Estimates from a network trained on simulations for possibly hypothetical materials (not calculations)

We ran ML-r2SCAN meta-GGA on the (001) face of LiV$_2$O$_5$ (space group Pmn2$_1$) and found that its adsorption energy of CH3 by r2SCAN is 0.49 eV. We ran ML-r2SCAN meta-GGA on AlNiRuIr (space group Pmmm) and found that its bulk modulus is 249 GPa. When amorphous Mg52As35Y7Ti6 oxide is calculated with ML-r2SCAN meta-GGA (remark: a learned potential made the glass), the formation energy is -2.66 eV/atom. We ran ML-r2SCAN with HSE06 band edges on a film of ScNi$_2$Ga on Ga$_2$AsSb(110) (remark: this method failed a lab check) and found that its electron barrier is -0.11 eV. When CdTeO$_4$ (space group P2/c) is calculated with ML-HSEsol (remark: without LO-TO splitting), the top optical phonon is 804 cm⁻¹. We ran an ML model of a learned potential on amorphous As34Ga13Te23Se30 and found that its density is 4.84 g/cm³. When Ni$_{35}$Bi$_4$Ru$_{21}$Au$_5$ (space group Amm2) is calculated with ML-r2SCAN meta-GGA, the bulk modulus is 173 GPa. We ran ML-r2SCAN meta-GGA on the (113) face of ThPdAl$_5$ (space group P4/mmm) and found that its work function is 3.97 eV.